Values estimated by a neural network for materials that may not exist (not calculations).

When Pd2Si on Ga2AsSb(110) is calculated with ML-r2SCAN, the interfacial energy γ is 0.66 J/m^2.
When Cs2PbUS4 [P2/m, No. 10] is calculated with ML-r²SCAN+rVV10, the predicted VBM–CBM gap is 0.67 eV.
When Cu(111) on CaZrO3(001) (orthorhombic perovskite structure) is calculated with ML-r²SCAN+rVV10 with HSE06 band edges, the n-type Schottky barrier height is 1.91 eV.
When BeAu on AlGaN2(10-10) is calculated with ML-r²SCAN with HSE06 band edges (remark: this method failed a lab check), the n-type Schottky barrier height is 1.90 eV.
We ran ML-r2SCAN on Pb3Ti on an a-Al2O3 substrate (remark: a learned potential made the glass) and found that its work of adhesion W_ad for rigid separation is 0.43 J/m^2.
When CuInGeSiP4 [I-4] is calculated with ML-HSE06, the formation energy per atom is -0.24 eV/atom.
We ran ML-r2SCAN on Nb9NiB7PtC4 [P4/mmm, No. 123] and found that its shear elastic modulus is 170 GPa.
We ran ML-r2SCAN on YSc3Be16Pd4Au36 [Imm2, No. 44] and found that its r2SCAN plasma frequency is 4.07 eV.